Estimates, from a fitted model

# ML-estimated fundamental gap [eV]; ML-estimated volume per atom [Å³ per atom]; ML-estimated energy of formation [eV per atom]; ML-estimated shear modulus μ [GPa]; ML-estimated Young's modulus [GPa]
AgIn5O8 2.8 13.26 -1.70 52 137
ZnYSeO 2.8 17.97 -2.34 38.0 98
GdV2Y0.8Sc0.2O8 3.6 13.47 -3.15 48.5 127
Cu5Ba6As4S3O26 2.9 14.99 -2.02 25.8 66
Sr0.46Ca0.54TiO3 3.3 11.60 -3.46 105 254
SrZnCl4 6.3 26.2 -2.14 11.6 30.7
Cu2ZnSn0.3Si0.7S4 2.3 18.73 -0.67 33.1 88
Cs2PtBr5.2I0.8 1.5 35.0 -1.16 6.4 16.5
P-3m1 I2O 1.3 28.3 -0.14 10.1 26.2
HgCd3Zn2K4Se8 2.3 27.6 -0.93 13.4 35.5
GaZnAsO 1.6 17.33 -1.08 42.1 107
Bi0.14Dy0.86VO4 3.3 13.67 -3.00 47.4 126
I41/amd Bi0.18Y0.82VO4 3.2 13.62 -2.97 46.3 123
Cd0.1Ca0.9O 5.7 13.82 -3.09 73 178
Ca2GeH2O3 3.7 13.14 -2.03 30.9 76
InP0.92Sb0.08 1.2 26.0 -0.33 32.3 81
Nd3CeTe6 0.70 32.2 -1.67 25.7 65
Ba0.99Hg0.01S 3.8 32.5 -2.36 25.9 65
Lu7KSe11 1.9 27.2 -1.99 23.9 62
Bi1.98Sc0.02Se3 0.35 28.3 -0.30 19.2 48.2
SnTl2TeSe2 0.8 30.7 -0.37 10.1 25.8
Cu2Sn0.3Si0.7Te3 0.68 26.4 -0.18 21.8 58
Zr0.744Hf0.186Se2 1.0 25.0 -1.48 22.7 55
Co3B1.5Sb0.5S6 1.2 16.34 -0.50 33.5 86
CaKO4 3.4 15.19 -1.63 19.3 51
Ba7B3H0.5O9F4.5 5.4 16.08 -3.32 24.6 64
Al0.48Ga1.46In0.0576Sc0.0024O3 5.2 10.30 -2.53 85 232
GaAs0.7Bi0.3 0.39 24.8 -0.28 37.2 89
R3 SnGa2BaS6 2.9 24.4 -1.16 19.8 52
Si3Te16Mo12Pd2 0.43 24.0 -0.31 20.8 54
Gd3O4 5.1 15.37 -3.76 58 149
CoVO4 1.6 11.34 -1.88 58 145